crystal	symmetry	system	functional	remark	trap level Et − Ev (0/−1) [eV]
SnGe₂O₆	Ibam	Sn-on-O antisite defect	ML-r2SCAN with HSE06 band edges	further charges may be stable	3.8
Cd₄TeSe₃	R3m	Sb-for-Te substitution	ML-HSE06	further charges may be stable	0.5
ordered inverse spinel dizinc titanate	-	N-for-O substitution	ML-HSE06	further charges may be stable	1.5
SnTa₂O₆	C2/c	vanadium-for-Sn substitution	ML-HSE06	further charges may be stable	2.7
Be₂B₂O₅	P1̄	Mg-for-Be substitution	ML-DD-RSH-CAM	further charges may be stable	8.4
YAuO₂	P1̄	Mg-for-Au substitution	ML-HSE06	further charges may be stable	2.3
zinc-blende scandium monophosphide	-	vanadium-for-Sc substitution	ML-r2SCAN+rVV10 with HSE06 band edges	further charges may be stable	2.1
GaAl₄Sb₅	Imm2	Sb-on-Ga antisite defect	ML-r2SCAN+rVV10 with HSE06 band edges	further charges may be stable	1.5
zinc-blende ZnO	-	C-for-O substitution	ML-HSE06	further charges may be stable	2.2
zinc telluride (ZnTe)	-	Li-for-Zn substitution	ML-HSE06	further charges may be stable	0.1
indium sesquiselenide (In₂Se₃)	Cc	Mg-for-In substitution	ML-r2SCAN+rVV10 with HSE06 band edges	further charges may be stable	0.3
Rb₂Cu₂US₄	P1	Ta-for-U substitution	ML-HSE06	further charges may be stable	1.7